Machine-learning estimates, not calculations

Within surrogate hybrid DFT (HSE06), the (Mo_Ga–Mo_Ga) defect complex in β-gallium oxide is found to have an association energy (Mo_Ga¹⁺ + Mo_Ga¹⁺ -> (Mo_Ga–Mo_Ga)²⁺, positive if bound) of -0.3 eV.

Within ML-hybrid DFT (HSE06), the (Cl_O–Ti_Ge) defect complex in α-quartz germanium dioxide is found to have an association energy (neutral defects, positive if bound) of 0.25 eV.

Within ML-predicted hybrid DFT (HSE06), N on O's site next to P on Hf's site in monoclinic HfO2 in P21/c is found to have an association energy (N_O³⁺ + P_Hf¹⁺ -> (N_O–P_Hf)⁴⁺, positive if bound) of 1.66 eV.

Interstitial C next to interstitial H in wurtzite GaN in P63mc was studied in ML-estimated hybrid DFT (HSE06) (remark: shallow levels aren't counted), where its acceptor ionization energy (0/1-) equals 3.17 eV.

The (As_Si–Ni_i) defect complex in 4H-silicon carbide was studied in surrogate hybrid DFT (HSE06), where its association energy (neutral defects, positive if bound) equals 0.82 eV.

Interstitial Cr next to interstitial Cr in diamond cubic Si in Fd-3m was studied in ML-estimated hybrid DFT (HSE06) (remark: shallow levels aren't counted), where its E(2+/1+) - E_VBM equals 0.51 eV.

Sc on Zr's site next to a vacancy of Zr in monoclinic ZrO2 in P21/c was studied in surrogate hybrid DFT (HSE06), where its association energy (Sc_Zr¹⁻ + Va_Zr⁴⁻ -> (Sc_Zr–Va_Zr)⁵⁻, positive if bound) equals -0.57 eV.

Within surrogate hybrid DFT (HSE06), the (Mo_Al–Cu_i) defect complex in sapphire (alumina) is found to have an association energy (Mo_Al⁰ + Cu_i¹⁺ -> (Mo_Al–Cu_i)¹⁺, positive if bound) of 0.61 eV.